However they are worded, all statements below give machine-learned estimates of the named method's results, not calculations or measurements. Some random noise has been added.

Note on the nearest-neighbour configuration of an interstitial Al atom and the Cd_Ga substitutional defect in wurtzite GaN: neutral-pair binding energy with ML-HSE06 is 4.1 eV.
Next is Au at an interstitial site located at the Si(001)/Ni2B boundary (remark: an idealized interface), where ML-r2SCAN puts the dopant segregation energy (positive if the dopant prefers the semiconductor interior to every interface site) at about -1.4 eV.
Here the minimum segregation energy (interface minus semiconductor interior, at the most favourable site) for substitutional C on the Si site at the interface of Ni2B on Si(111) (remark: an idealized interface) is given by ML-r2SCAN as -0.3 eV.
Using ML-r2SCAN, we find that the segregation energy (energy change on moving the dopant from inside the semiconductor to its most stable interface site) for the amorphous Al0.9Mg0.1O1.45/SiGe(001) heterointerface hosting Al on a host lattice site (remark: an idealized interface; a learned potential made the glass) is -0.7 eV.
Property: pair binding strength (energy by which the neutral pair lies below its separate neutral constituents); system: a single B interstitial next to one Sc atom in place of a host Si atom in silicon; ML-HSE06 value: about 4.3 eV.
The ML-r2SCAN interface segregation energy for Ti2AlN on Si(001) with Ga on the Si sublattice at the interface (remark: an idealized interface) is -0.5 eV.
ML-r2SCAN predicts the work of adhesion (energy per area to part the interface into relaxed surfaces, leaving the impurity where the energy is lower) for Pd(111) deposited over Cl at 0.50 monolayer coverage on rutile-type IrO2(110) (remark: not checked against measurements) to be 0.6 J/m².
Within the ML-HSE06 approximation, the binding energy (cost of moving the two defects far apart, all species neutral) for a complex of one In atom in place of a host La atom and Fe on the La sublattice at nearest-neighbour separation in hexagonal La2O3 takes the value 0.8 eV.
For the RuAl(110)/Y-ended YB2(11-21) (aluminium diboride structure) interface after the addition of a sheet density of 8.4e14 N atoms per cm² (remark: not checked against measurements), we find the ML-r2SCAN relaxed adhesion energy (work per area to split the interface, minimized over which surface keeps the impurity) to be 1.18 J/m².
We report the ML-r2SCAN+rVV10 relaxed work of separation (impurity left on the energetically preferred surface) for the Pd(001)/CaO(001) (rock salt structure) boundary decorated with a sheet density of 1.1e15 B atoms per cm² (remark: this method failed a lab check: a work of adhesion's change between two substrates) as about 2.3 J/m2.
The ML-r2SCAN number for the interface segregation energy (referenced to the dopant inside the semiconductor, negative if the best interface site attracts it) of substitutional P where Re (hcp) meets Ge(110) (remark: an idealized interface) is -1.78 eV.
